* Nb5Al (space group Cmmm, #65): ML-r2SCAN meta-GGA ΔH_f (incl. SOC) -0.10 eV/atom
* CoKSeS (space group R3m, #160): ML-r²SCAN+SOC spin splitting of the conduction band 2.4 meV
* RhCuPbS3 (space group Cmcm, #63): ML-r²SCAN+rVV10 maximum on-site magnetic moment 0.315 μ_B
* Ca3SrTe16 (space group I4/m, #87): ML-r2SCAN meta-GGA interband imaginary permittivity ε″ at 2 eV 7.8